Machine-learning estimates, not calculations

| crystal | method | remark | result |
|---|---|---|---|
| P4/mmm PdHg(101) on Fm-3m TaC(100) | estimated r2SCAN+rVV10 | - | work of interfacial separation 1.99 J/m² |
| RhSi(001)–Ag(001) interface | estimated r2SCAN+rVV10 | this method has passed no lab check, and failed one on pairs that react | work of separation (WoS) 2.12 J/m² |
| P63/mmc ZrNi3(10-10) on P63/mmc Co(10-10) | estimated r2SCAN+rVV10 | - | work of interfacial separation 4.12 J/m² |
| BaF2(110)/Rb2S(110) interface | estimated r2SCAN+rVV10 | - | work of interfacial separation 0.43 J/m² |
| YCu5(0001)/LaAsTe(101) interface | estimated r2SCAN+rVV10 | this method failed a lab check: work of separation | work of interfacial separation 1.54 J/m² |
| Fm-3m Au(111) on Fd-3m ScNi2(100) | estimated r2SCAN+rVV10 | - | work of interfacial separation 3.23 J/m² |
| Cmcm ScSi(111) on I41/amd Mo2N(001) | estimated r2SCAN+rVV10 | - | work of interfacial separation 3 J/m² |
| NbRuSb(110)/Cs2PtCl6(110) interface | estimated r2SCAN+rVV10 | - | work of interfacial separation 1.3 J/m² |
| ZnGa2O4(001)–Au(111) interface | estimated r2SCAN+rVV10 | this method failed a lab check: a work of adhesion's change between two substrates | work of separation (WoS) 1.03 J/m² |
| SnO2(101)/BiNbO4(010) interface | estimated r2SCAN+rVV10 | - | work of interfacial separation 1.36 J/m² |
| ZnF2(110)–RuAl(110) interface | estimated r2SCAN+rVV10 | this method failed a lab check: a work of adhesion's change between two substrates | work of separation (WoS) 0.86 J/m² |
| P42/mnm MnO2(100) on F-43m BeSe(110) | estimated r2SCAN+rVV10 | - | work of interfacial separation 0.96 J/m² |